These calculated values have been blurred a little, so none is exact.

For a system consisting of a vertical MoSeTe/tungsten ditelluride heterostructure of monolayers, the approximate r2SCAN+rVV10 with HSE06 band edges E_c(top layer) - E_c(bottom layer) is about -0.34 eV.
Using approximate r2SCAN meta-GGA, we find that the energy change on moving the impurity from bulk silicon to the interface for Sn in place of Ge or Si at the interface of Ge on Si(001) (1.69×10¹⁴ per cm²) is about -0.12 eV.
In the case of diffusion of Ir-site Si via Ir vacancies in fcc Ir, the diffusion activation energy from approximate r2SCAN meta-GGA is 3.29 eV.
As for Tl in place of Ge or Si at the interface of Ge on Si0.25Ge0.75(001) (1.59×10¹⁴ per cm²) (remark: the alloy is an ordered stand-in), the energy on the Ge site in the third Si₀.₂₅Ge₀.₇₅ atomic layer relative to the main interface site with approximate r2SCAN meta-GGA comes out at about 0.14 eV.
In the case of a pair made of Mg on the Hf site and Ca on the Hf site in baddeleyite-type HfO₂ (remark: the host may rearrange around Ca_Hf–Mg_Hf(-2)), the metastable (-1/-2) double acceptor level above the valence band from approximate HSE06 hybrid DFT is about 1.87 eV.
We report the approximate HSE06 hybrid DFT binding energy E_b (positive means attraction) for neutral pair from neutral constituents for a pair made of a substitutional P dopant and a substitutional Al dopant in C (Fd3̄m) as about 3.52 eV.
At the approximate HSE06 hybrid DFT level, the binding energy E_b (positive means attraction) for neutral pair from neutral constituents for a pair made of Na on the Zn site and Na on the Zn site in wurtzite ZnO (P6₃mc) (remark: a level of Na_Zn may be missing) is about -0.02 eV.
Next is a pair made of Ta on the Zr site and Mg on the Zr site in m-ZrO₂ (remark: the host may rearrange around Mg_Zr–Ta_Zr(+1)), where approximate r2SCAN meta-GGA puts the binding energy E_b (positive means attraction) for Mg(Zr)⁰ + Ta(Zr)⁺¹ -> (Mg(Zr)–Ta(Zr))⁺¹ at 0.6 eV.
For Ti on Hf's site next to interstitial F in monoclinic HfO2 (P21/c) (remark: the host may rearrange around Ti_Hf–F_i(0); Ti_Hf–F_i can rearrange into a lower defect; the host may rearrange around F_i(0); F_i can rearrange into a lower defect), the approximate HSE06 hybrid DFT binding energy E_b (positive means attraction) for neutral pair from neutral constituents is 0.45 eV.
Our approximate r2SCAN meta-GGA estimate of the (-2/-3) triple acceptor level above the valence band for Al on Si's site next to Mg on Si's site in α-quartz SiO2 (P3221) (remark: Al_Si–Mg_Si(-3) may not be converged) is 4.4 eV.
The predicted binding energy E_b (positive means attraction) for neutral pair from neutral constituents for a pair made of Zn on the Ga site and F on the O site in monoclinic Ga₂O₃, using approximate HSE06 hybrid DFT, is 4.09 eV.
